Machine-learning estimates, not calculations

{"compound": "A-lanthanum oxide", "system": "defect pair of interstitial Cu and interstitial Li", "method": "ML-estimated HSE", "complex binding energy (Cu_i³⁺ + Li_i⁺ -> (Cu_i-Li_i)⁴⁺, isolated defects minus complex) [eV]": -0.17}
{"compound": "silicon", "system": "defect pair of a Be substitutional and interstitial Fe", "method": "estimated HSE", "remark": "shallow levels aren't counted", "(0/-) thermodynamic transition level below the conduction band edge [eV]": 0.78}
{"compound": "aluminum nitride", "system": "defect pair of Al-site K and interstitial H", "method": "ML-estimated HSE", "remark": "shallow levels aren't counted", "(2+/+) thermodynamic transition level above the valence band edge [eV]": 0.11}
{"compound": "zinc oxide", "system": "diffusion of the La_Zn-V_Zn complex, singly negative", "method": "ML-r²SCAN", "migration barrier [eV]": 1.77}
{"compound": "rutile germanium dioxide", "space_group": "P42/mnm", "system": "defect pair of Ge-site Al and O-site Se", "method": "ML-predicted HSE", "complex binding energy (Al_Ge⁰ + Se_O⁴⁺ + h⁺ -> (Al_Ge-Se_O)⁵⁺, isolated defects minus complex) [eV]": 2.2}
{"compound": "o-hafnium oxide", "space_group": "Pca21", "system": "defect pair of Hf-site Sr and Hf-site W", "method": "ML-HSE", "complex binding energy (Fermi level at the conduction band minimum, isolated defects minus complex) [eV]": -1.16}
{"compound": "CuAu-I ordered In0.5Ga0.5As", "space_group": "P-4m2", "system": "defect pair of Ga-site Ge and As-site S, long-range-ordered alloy", "method": "ML-estimated HSE", "complex binding energy (neutral pair from neutral constituents, isolated defects minus complex) [eV]": -0.11}
{"compound": "β-Ga2O3", "space_group": "C2/m", "system": "N on O's site next to Sn on Ga's site", "method": "ML-HSE", "complex binding energy (N_O⁻ + Sn_Ga⁺ -> (N_O-Sn_Ga)⁰, isolated defects minus complex) [eV]": 0.77}
{"compound": "ordered zincblende Si0.5Ge0.5", "system": "C_i diffusion, doubly positive", "method": "estimated r²SCAN", "migration barrier [eV]": 0.8}
{"compound": "α-alumina", "system": "defect pair of Al-site Cd and interstitial O", "method": "ML-estimated HSE", "remark": "shallow levels aren't counted", "(-/3-) thermodynamic transition level above the valence band edge [eV]": 4.59}
{"compound": "aluminum arsenide", "system": "defect pair of Al-site B and As-site Cl", "method": "surrogate HSE", "complex binding energy (B_Al⁰ + Cl_As⁰ -> (B_Al-Cl_As)⁰, isolated defects minus complex) [eV]": 0.51}
{"compound": "gallium nitride", "system": "defect pair of Ga-site Sr and a Ga monovacancy", "method": "surrogate HSE", "remark": "shallow levels aren't counted", "(0/-) thermodynamic transition level above the valence band edge [eV]": 1.58}
{"compound": "4H-silicon carbide", "system": "defect pair of Si-site Ba and C-site F", "method": "estimated HSE", "complex binding energy (Ba_Si⁻ + F_C⁺ -> (Ba_Si-F_C)⁰, isolated defects minus complex) [eV]": 4.1}
{"compound": "2H-molybdenum disulfide", "space_group": "P63/mmc", "system": "defect pair of Mo-site W and interstitial Cl", "method": "ML-HSE", "remark": "shallow levels aren't counted", "(0/-) thermodynamic transition level above the valence band edge [eV]": 1.22}
{"compound": "bixbyite indium oxide", "system": "defect pair of O-site As and O-site F", "method": "ML-estimated HSE", "complex binding energy (As_O³⁺ + F_O⁺ -> (As_O-F_O)⁴⁺, isolated defects minus complex) [eV]": -0.66}
{"compound": "zincblende zinc sulfide", "system": "diffusion of the Zr_Zn-V_Zn complex, singly negative", "method": "ML-predicted r²SCAN", "migration barrier [eV]": 1.64}
{"compound": "ordered Hf0.5Zr0.5O2", "space_group": "Pc", "system": "defect pair of O-site N and O-site P, long-range-ordered alloy", "method": "ML-predicted HSE", "remark": "shallow levels aren't counted", "(2+/0) thermodynamic transition level above the valence band edge [eV]": 2.95}
{"compound": "monoclinic zirconia", "space_group": "P21/c", "system": "defect pair of Zr-site Nb and interstitial Li", "method": "ML-predicted HSE", "remark": "shallow levels aren't counted", "(2+/+) thermodynamic transition level below the conduction band edge [eV]": 1.64}
{"compound": "bixbyite scandium oxide", "system": "diffusion of the Y_Sc-V_Sc complex, triply negative", "method": "ML-estimated r²SCAN", "migration barrier [eV]": 2.82}
{"compound": "alpha-quartz SiO2", "space_group": "P3221", "system": "Mg on Si's site next to a vacancy of Si", "method": "ML-HSE", "complex binding energy (Mg_Si⁰ + V_Si⁰ -> (Mg_Si-V_Si)⁰, isolated defects minus complex) [eV]": 3.58}
{"compound": "tetragonal rutile tin dioxide", "system": "defect pair of Sn-site Ca and Sn-site Lu", "method": "ML-predicted HSE", "complex binding energy (Ca_Sn⁰ + Lu_Sn⁰ -> (Ca_Sn-Lu_Sn)⁰, isolated defects minus complex) [eV]": 1.26}
{"compound": "wurtzite beryllium oxide", "system": "defect pair of O-site C and Be-site Re", "method": "ML-estimated HSE", "remark": "shallow levels aren't counted", "(2-/3-) thermodynamic transition level above the valence band edge [eV]": 8.74}
{"compound": "GaSb", "space_group": "F-43m", "system": "Bi migration by the interstitial mechanism, zinc-blende, charge +1", "method": "ML-r²SCAN", "migration barrier [eV]": 1.15}
{"compound": "IGZO", "space_group": "P2/m", "system": "defect pair of In-site Hf and interstitial Co, long-range-ordered alloy", "method": "ML-predicted HSE", "complex binding energy (Hf_In⁺ + Co_i³⁺ -> (Hf_In-Co_i)⁴⁺, isolated defects minus complex) [eV]": -0.92}